Estimated by a model fitted to DFT

ML-estimated HSE06 run on zinc-blende GaAs, Cr–P complex (Cr_i–P_As) finished: pairing energy (> 0 is attractive) for neutral defects = 0.2 eV
surrogate HSE06 run on InGaZnO4 (P2/m), Lu on In's site next to Mg on Zn's site, an ordered alloy finished: pairing energy (> 0 is attractive) for Fermi level at the valence band maximum = 0.02 eV